formula	symmetry	method	remark	top zone-centre optical mode [1/cm]
monoclinic promethium oxide	-	ML-DFT (r2SCAN)	without LO-TO splitting	566
C₂H₉AsN₄O₄S	P1̄, No. 2	ML-r2SCAN+rVV10	without LO-TO splitting	3502
P(O₂)F₂	P2/c, No. 13	ML-r2SCAN+U+rVV10	without LO-TO splitting	1327
K3NaPt2O6	P1	ML-DFT (r2SCAN)	without LO-TO splitting	614
ordered Hf₀.₅Ti₀.₅B	Pmc2₁, No. 26	ML-DFT (r2SCAN)	without LO-TO splitting	694
MgScAlSe4	Imma	ML-DFT (r2SCAN)	without LO-TO splitting	360
Ba₂GePo₂S₂	P2₁/m, No. 11	ML-r2SCAN+rVV10	without LO-TO splitting	389
Ta₄VSe₂S₆	P6₃/mmc, No. 194	ML-r2SCAN+rVV10	without LO-TO splitting	396
Sr₁₀Dy₄As₆S₃O₂₈	P1̄, No. 2	ML-DFT (r2SCAN)	without LO-TO splitting	869
CrO3	P63	ML-HSEsol	without LO-TO splitting	1116
Ag₃Sn₃MnSe₈	R3̄m, No. 166	ML-r2SCAN+rVV10	without LO-TO splitting	199
V3SiC	Cmcm	ML-DFT (r2SCAN)	without LO-TO splitting	735
Ca₂MnF₆	P3̄m1, No. 164	ML-r2SCAN+U	without LO-TO splitting	442
Ir₄Co₂O	C2/m, No. 12	ML-DFT (r2SCAN)	without LO-TO splitting	421
MgV₄NiO₁₂	P1̄, No. 2	ML-r2SCAN+U	without LO-TO splitting	1005
spinel magnesium scandium sulfide	-	ML-DFT (r2SCAN)	without LO-TO splitting	378
Sr₆BaZr(LaO₃)₆	R3̄, No. 148	ML-DFT (r2SCAN)	without LO-TO splitting	592
La3Ag3Sn4Se12S3	Pmmn	ML-DFT (r2SCAN)	without LO-TO splitting	330
BaSrSiO₄	P2₁/c, No. 14	ML-r2SCAN+D4	without LO-TO splitting	954
SrLaCoO4	I4mm	ML-DFT (r2SCAN)	without LO-TO splitting	614
Li3VSe2S2	Cmm2	ML-DFT (r2SCAN)	without LO-TO splitting	490
HfC (hafnium carbide)	Fm3̄m, No. 225	ML-DFT (r2SCAN)	without LO-TO splitting	384
CaHfNi₂Sb₂	I4̄2d, No. 122	ML-DFT (r2SCAN)	without LO-TO splitting	233
SrGa₁₂O₁₉ (strontium hexagallate)	P6₃mc, No. 186	ML-DFT (r2SCAN)	without LO-TO splitting	792